A fitted model's guesses for possibly hypothetical materials (not calculations)

crystal & space group & case & functional & remark & result \\
\hline
SrGaYS4 & P4/nbm & Y on Ga's site, in the growth that favours it most & ML-r2SCAN with HSE06 band edges & further charges may be stable & ΔHf (EF = E_VBM + Eg/2) 1.46 eV \\
β-Al₀.₅In₀.₂₅Ga₁.₂₅O₃/β-(Al₀.₇₅Ga₀.₂₅)₂O₃ heterojunction, (−201) orientation, at the in-plane lattice constant of β-Ga₂O₃ & - & - & an ML model of a dielectric-dependent hybrid+SOC & this method failed a lab check & CBM of β-Al₁.₅Ga₀.₅O₃ relative to β-Al₀.₅In₀.₂₅Ga₁.₂₅O₃ 0.92 eV \\
CuMg4O5 & Pnnm & - & ML-r²SCAN & - & static k value 11.5 \\
tetragonal CdZnTe₂(001) [zincblende (100)] contacted by cubic Sr₃SnO(110) & - & - & ML-r2SCAN+rVV10 with HSE06 band edges & this method failed a lab check & n-type Schottky barrier 0.32 eV \\